1. AuF$_{8}$Ni$_{3}$ [#2]: ML-r²SCAN+U enthalpy of formation -1.91 eV per atom
2. In$_{0.75}$Ga$_{0.25}$As/In$_{0.25}$Al$_{0.125}$Ga$_{0.625}$As heterojunction on InP(001): ML-HSE06 + spin-orbit coupling (remark: this method failed a lab check) valence band lineup (first layer measured from the second layer) 0.05 eV
3. Ge$_{3}$O$_{8}$Zn$_{2}$ [#186]: ML-r²SCAN+U CBM effective mass 0.28 m₀
4. NaLa3Y2B2Te4 [Amm2]: ML-r²SCAN+rVV10 shear modulus μ 33.2 GPa